Estimated by a model fitted to DFT

compound  method  remark  ideal work of separation [J/m^2]
trigonal Sc2C(01-11) on a hexagonal Ho(0001) substrate  ML-r2SCAN+rVV10  -  2.39
monoclinic BiVO4(010) on a SiO2(001) [P41212] substrate  ML-r2SCAN+rVV10  -  2.36
Pnnm In4Te3(010) on Fm-3m SrS(100)  ML-r2SCAN+rVV10  -  0.26
cubic BAs(111)B on a trigonal MgAl2C2(0001) substrate  ML-r2SCAN+rVV10  -  2.42
α-Pt2Si(101) on a face-centered cubic Ni(110) substrate  ML-r2SCAN+rVV10  -  3.99
hexagonal MnAs(10-10) on a hexagonal SrAgP(0001) substrate  ML-r2SCAN+rVV10  this method failed a lab check: work of separation  0.94
cubic TbHg(110) on a cubic V3Si(110) substrate  ML-r2SCAN+rVV10  -  3.18
NiSi(210) (MnP structure)–Sr(001) interface  ML-r2SCAN+rVV10  this method has passed no lab check, and failed one on pairs that react  2.23
fcc Au(100) on a tetragonal CaHCl(001) substrate  ML-r2SCAN+rVV10  this method failed a lab check: work of separation  0.37
orthorhombic ThS2(100) on an orthorhombic Ba2PdF6(100) substrate  ML-r2SCAN+rVV10  -  1.76
monoclinic Nb2O5(100) on a hexagonal SrIn2P2(0001) substrate  ML-r2SCAN+rVV10  -  1.04
bcc Cs(110) on a hexagonal Zr(0001) substrate  ML-r2SCAN+rVV10  -  0.8
B20 PdGa(100) on a monoclinic ZnWO4(010) substrate  ML-r2SCAN+rVV10  this method failed a lab check: work of separation  0.79
body-centered tetragonal In(001) on a hexagonal NdGa2(10-12) substrate  ML-r2SCAN+rVV10  -  1.72
orthorhombic Zn2SnO4(100) [spinel (110)] on a monoclinic BaBiO3(10-1) substrate  ML-r2SCAN+rVV10  -  1.99
Pm-3m LuMg(111) on Fm-3m Ni(110)  ML-r2SCAN+rVV10  -  4.04